AgGaSiS$_{4}$ (I$\bar{4}$), zinc dopant on a gallium site (ZnGa) / ML-HSE06 (remark: further charges may be stable) / transition level above valence band (0/-1): 0.40 eV
Y4GeAsTe2 (P2/m) / ML-r2SCAN / estimated band gap: 0.00 eV
Ca(110)/CaSb$_{2}$O$_{6}$(11$\bar{2}$0) / ML-r²SCAN+rVV10 with HSE06 band edges (remark: this method failed a lab check) / electron barrier: 0.30 eV
SrAlGeH (P3m1) / ML-r2SCAN / electronic permittivity: 11.6
Rh3In (I4/mmm), (101) surface / ML-r2SCAN / surface energy: 1.96 J/m2
SnMo$_{3}$PbO$_{10}$ (P$\bar{4}$m2) / ML-HSE06 / electronic permittivity: 5.31
TiO(SeO$_{4}$) (Pnma) / ML-HSE06 / electronic permittivity: 3.58
a-Ca$_{2}$Sm$_{2}$O$_{5}$/Si insulator-semiconductor interface / ML-r²SCAN with hybrid band edges (remark: a learned potential made the glass; this method failed a lab check; 4f levels left out) / electron barrier: 1.33 eV
BaCuScTe$_{2}$Se (Cmcm), fluorine dopant on a tellurium site (FTe) / ML-HSE06 (remark: further charges may be stable) / transition level above valence band (+1/0): 1.02 eV
Li4CuMn (P-3m1) / ML-r2SCAN / bulk modulus: 29.5 GPa
Cs2B12H12 (Fm-3), (111) surface, from the bulk band edges / ML-r2SCAN / ionization energy: 7.05 eV
Rh(111) coating on YTaO$_{4}$(010) (M′-fergusonite type) / ML-r²SCAN+rVV10 with HSE06 band edges / electron barrier: 1.51 eV